# Properties predicted by machine learning for possibly hypothetical materials (not simulated directly)

the a-Mg0.8Zr0.2O1.2/silicon interface was studied in ML-r2SCAN with hybrid band edges (remark: a learned potential made the glass; this method failed a lab check), where its conduction band offset (insulator relative to the semiconductor) equals 1.57 eV.
Within ML-r2SCAN+rVV10, 1L tin monoxide in contact with copper(110) is found to have a work per unit area to rigidly separate the interface of 1.23 J m-2.
Mn2PtLa8 (C2/m) was studied in ML-r2SCAN, where its K0 equals 30.8 GPa.
Al2ZnSr (Cmcm) was studied in ML-r2SCAN, where its estimated band gap equals 0.00 eV.
MgB4S7 (P42nm) was studied in ML-r2SCAN, where its optical dielectric constant calculated with r2SCAN equals 5.74.
Within ML-r2SCAN with HSE06 band edges, AlGaN2(0001) contacted by Zr3In (remark: this method failed a lab check) is found to have an n-type Schottky barrier height of 1.30 eV.
K6OSe2 (P321) was studied in ML-r2SCAN+rVV10, where its estimated band gap equals 1.89 eV.
The (103) surface of Ag3AlB2O6 (I-42d) was studied in ML-r2SCAN+rVV10, where its ionisation energy equals 5.52 eV.